compound  symmetry  case  method  remark  result
monoclinic Zn3(AlO3)(PO4)  Cm, No. 8  -  ML-r²SCAN  -  me* 0.40 m_e
a-MgO–Al2O3–SiO2–La2O3 (51.2 mol% MgO, 18.3 mol% Al2O3, 26.8 mol% SiO2, 3.7 mol% La2O3)  -  -  an ML model of a learned potential  -  ρ 3.08 g/cm^3
a-Zr19Ge12Si13Te56 (at.%)  -  -  ML-r²SCAN+rVV10  a learned potential made the glass  E-modulus 27.7 GPa
monoclinic TeSe5  C2, No. 5  substitutional iodine on the selenium site  ML-r²SCAN+rVV10 with HSE06 band edges  further charges may be stable  (1+/0) CTL above the VBM 0.82 eV
orthorhombic Nd2AlO3  Immm, No. 71  -  ML-r²SCAN  4f levels left out  predicted E_gap 0.00 eV
triclinic PbMg8Hg3S12  P1, No. 1  carriers: holes  ML-HSE06 with spin-orbit coupling where it matters, averaged at 300 K, over all directions  -  ⟨mh*⟩ (HSE06) 1.14 m_e
hexagonal MgAuOsO5  P6_3/m, No. 176  -  ML-HSE  -  predicted E_gap 1.50 eV
tetragonal calcium fluoride(100)  P4_2/mnm, No. 136  from the bulk band edges  ML-r²SCAN+rVV10  -  ionization potential 9.48 eV
WPtS4  P-6m2  S on W's site  ML-r²SCAN+rVV10 with HSE06 band edges  further charges may be stable  acceptor ionization energy (0/1-) 0.94 eV
amorphous Ti65Cu35 alloy (at.%)  -  -  ML-r²SCAN  a learned potential made the glass  ρ 5.77 g/cm^3
rhombohedral Zn2Al2O5  R3m, No. 160  -  ML-G0W0 with spin-orbit coupling  -  predicted E_gap 4.95 eV
Ra(ClO3)2  Fdd2  -  ML-HSE  -  E_form -0.74 eV atom⁻¹